(CH8O5)(C4O5) [P2_1] by ML-r2SCAN (remark: without LO-TO splitting) -> highest-frequency Γ mode without LO–TO splitting 3611 cm-1
TbZnAsO [R-3m] by ML-r2SCAN (remark: without LO-TO splitting) -> highest-frequency Γ mode without LO–TO splitting 448 cm-1
Al3GaPN3 [P-1] by ML-r2SCAN (remark: without LO-TO splitting) -> highest-frequency Γ mode without LO–TO splitting 743 cm-1
Ge5Te4 [I-42d] by ML-r2SCAN (remark: without LO-TO splitting) -> highest-frequency Γ mode without LO–TO splitting 195 cm-1